Surrogate-model predictions

formula  functional  work of separation [J/m²]
Ca2Nb2O7 (110)/CeO2 (110) interface  estimated r2SCAN+rVV10  1.36